Estimates for ideal, clean interfaces

## Pnnm CrB4(101) on Pm-3m SrTiO3(100)
estimated r2SCAN+rVV10 results
remark: this method failed a lab check: work of separation
work of separation: 1.72 J/m²

## P41212 Ti5Si4(001) on Pm-3m LaSn3(100)
estimated r2SCAN+rVV10 results
work of separation: 2.6 J/m²

## Fd-3m HfW2(110) on Pnma Sb2S3(100)
estimated r2SCAN+rVV10 results
remark: this method failed a lab check: work of separation
work of separation: 3.57 J/m²

## hexagonal MoSe2(0001) with a cubic TbAs(100) overlayer
estimated r2SCAN+rVV10 results
remark: this method failed a lab check: work of separation
work of separation: 0.42 J/m²

## orthorhombic Ba3GeO(010) with a cubic CoS2(100) overlayer
estimated r2SCAN+rVV10 results
remark: this method failed a lab check: work of separation
work of separation: 1.18 J/m²

## tetragonal RuO2(100) with a rhombohedral LaCuO3(10-14) overlayer
estimated r2SCAN+rVV10 results
work of separation: 2.4 J/m²

## F-43m AlAs(110) on Fm-3m HoN(100)
estimated r2SCAN+rVV10 results
work of separation: 1.01 J/m²

## trigonal MgCl2(0001) with a hexagonal Hf(10-10) overlayer
estimated r2SCAN+rVV10 results
remark: this method failed a lab check: work of separation
work of separation: 0.5 J/m²

## monoclinic InNbO4(110) with an orthorhombic V2C(110) overlayer
estimated r2SCAN+rVV10 results
remark: this method failed a lab check: work of separation
work of separation: 3.65 J/m²

## hexagonal LaZn5(0001) with a hexagonal Ta4AlC3(0001) overlayer
estimated r2SCAN+rVV10 results
work of separation: 4.04 J/m²

## Fm-3m LaSb(100) on P63/mmc SrAgP(0001)
estimated r2SCAN+rVV10 results
remark: this method failed a lab check: work of separation
work of separation: 0.92 J/m²

## tetragonal Ba2TiSi2O8(110) with a rhombohedral YOF(0001) overlayer
estimated r2SCAN+rVV10 results
work of separation: 0.76 J/m²

## Pnma NdScO3(001) on Pnma LaLuO3(100)
estimated r2SCAN+rVV10 results
work of separation: 2.77 J/m²

## cubic AlAs(110) with a rhombohedral BaSiF6(11-20) overlayer
estimated r2SCAN+rVV10 results
work of separation: 0.27 J/m²

## cubic ZnS(110) with a rhombohedral BiFeO3(11-20) overlayer
estimated r2SCAN+rVV10 results
work of separation: 1.21 J/m²

## tetragonal CdSnAs2(110) with a cubic PtAs2(110) overlayer
estimated r2SCAN+rVV10 results
work of separation: 1.37 J/m²

## TiSi2(021) (Cmcm) with a cubic Co2FeSi(110) overlayer
estimated r2SCAN+rVV10 results
work of separation: 3.6 J/m²

## rhombohedral AgInO2(01-12) with an orthorhombic V2C(111) overlayer
estimated r2SCAN+rVV10 results
remark: this method failed a lab check: work of separation
work of separation: 2.94 J/m²

## P4/mmm TaRu(101) on P42/mnm ZnF2(100)
estimated r2SCAN+rVV10 results
remark: this method failed a lab check: work of separation
work of separation: 2.39 J/m²

## cubic InSb(110) with a cubic FeSi(110) overlayer
estimated r2SCAN+rVV10 results
work of separation: 2 J/m²

## SiO2(001) (I-42d) with a tetragonal Cu2WS4(001) overlayer
estimated r2SCAN+rVV10 results
work of separation: 0.4 J/m²

## trigonal PtSe2(0001) with a cubic RhSi(111) overlayer
estimated r2SCAN+rVV10 results
work of separation: 1.79 J/m²

## Pnma SrY2O4(100) on Fm-3m SrF2(111)
estimated r2SCAN+rVV10 results
work of separation: 0.53 J/m²

## cubic ZrRu(100) with an orthorhombic V3B4(001) overlayer
estimated r2SCAN+rVV10 results
work of separation: 5.24 J/m²